1. Ca₆PdSi₂ (R3̄m), (0001) surface: ML-DFT (r2SCAN) workfunction 2.57 eV
2. Cu(001)/SrSnO₃(001): ML-r2SCAN+rVV10 with HSE06 band edges n-SBH 0.34 eV